Surrogate-model predictions

1. P4/mmm TiAlN2(001) [rock salt (100)] on R-3m Ge4As2Te7(0001): ML-predicted r2SCAN+rVV10 (remark: this method failed a lab check: work of separation) work of separation 1.08 J/m²
2. CuRhO2(01-12) on PbS(100): ML-predicted r2SCAN+rVV10 work of separation 1.29 J/m²
3. Pnma MoGe2(001) on Pnnm InS(010): ML-predicted r2SCAN+rVV10 (remark: this method failed a lab check: work of separation) work of separation 1.82 J/m²
4. Ti5Si3(0001) on K2S3(110): ML-predicted r2SCAN+rVV10 (remark: this method failed a lab check: work of separation) work of separation 3 J/m²
5. ScPdSb(110) on La2Hf2O7(110): ML-predicted r2SCAN+rVV10 work of separation 1 J/m²
6. LaS(100) on Cr(110): ML-predicted r2SCAN+rVV10 work of separation 1.77 J/m²
7. RbBr(100) on MgGeN2(010): ML-predicted r2SCAN+rVV10 work of separation 0.35 J/m²
8. NdPt2(100) on V8N(110): ML-predicted r2SCAN+rVV10 work of separation 4.15 J/m²
9. I41/amd Sn(110) on P63/mmc MoSe2(0001): ML-predicted r2SCAN+rVV10 (remark: this method failed a lab check: work of separation) work of separation 0.4 J/m²
10. P63/mmc Ti(10-10) on R-3m LaCuO2(01-12): ML-predicted r2SCAN+rVV10 (remark: this method failed a lab check: work of separation) work of separation 2.6 J/m²
11. Na(110) on LaCu2(10-10): ML-predicted r2SCAN+rVV10 work of separation 1.27 J/m²
12. NdCd(110) on Au(100): ML-predicted r2SCAN+rVV10 work of separation 2.87 J/m²
13. FeAl6(001) on Ti5Al2C3(0001): ML-predicted r2SCAN+rVV10 work of separation 3.85 J/m²
14. P63/mmc Nb2GaC(0001) on Im-3m W(111): ML-predicted r2SCAN+rVV10 work of separation 4.97 J/m²
15. FeAl6(100) on Pb(100): ML-predicted r2SCAN+rVV10 work of separation 1.15 J/m²
16. Nb3Sn(100) on HfB2(0001): ML-predicted r2SCAN+rVV10 work of separation 4.52 J/m²
17. ThNi2(10-10) on Sc2Te3(001): ML-predicted r2SCAN+rVV10 (remark: this method failed a lab check: work of separation) work of separation 2.21 J/m²
18. TiC(100) on Sr(10-10): ML-predicted r2SCAN+rVV10 work of separation 1.51 J/m²
19. NiS(11-20) on MoSi2(001): ML-predicted r2SCAN+rVV10 work of separation 2.33 J/m²
20. Pnma LaGaO3(001) on Fm-3m Li2S(110): ML-predicted r2SCAN+rVV10 work of separation 1.52 J/m²
21. Fm-3m Yb(111) on P42/nmc Nb4O5(201): ML-predicted r2SCAN+rVV10 work of separation 1.74 J/m²
22. ScS(100) on SrHfO3(010): ML-predicted r2SCAN+rVV10 (remark: this method failed a lab check: work of separation) work of separation 0.94 J/m²
23. Nb(110) on Ga2Te5(121): ML-predicted r2SCAN+rVV10 (remark: this method failed a lab check: work of separation) work of separation 2.83 J/m²
24. CaGeN2(001) on ThOS(001): ML-predicted r2SCAN+rVV10 work of separation 1.37 J/m²
25. cubic PbTiO3(100) on CaI2(0001): ML-predicted r2SCAN+rVV10 work of separation 0.33 J/m²
26. AuSn4(010) on PtSe2(0001): ML-predicted r2SCAN+rVV10 work of separation 0.48 J/m²
27. Fm-3m CoSi2(111) on P63/mmc Ti3Al(0001): ML-predicted r2SCAN+rVV10 work of separation 3.93 J/m²
28. P4/mbm Hf3Si2(110) on I-42d CuInSe2(110): ML-predicted r2SCAN+rVV10 (remark: this method failed a lab check: work of separation) work of separation 2.84 J/m²
29. Al(111) deposited on diamond-type C(001): ML-predicted r2SCAN+rVV10 (remark: this method failed its lab check) work of separation 2.85 J/m²
30. NbIr3(100) on NaF(100): ML-predicted r2SCAN+rVV10 (remark: this method failed a lab check: work of separation) work of separation 0.69 J/m²
31. P6/mmm NdGa2(0001) on Fm-3m Na2Te(111): ML-predicted r2SCAN+rVV10 (remark: this method failed a lab check: work of separation) work of separation 0.69 J/m²
32. Pnma NaMgF3(010) on Pmc21 AlGaN2(100) [wurtzite (11-20)]: ML-predicted r2SCAN+rVV10 work of separation 2 J/m²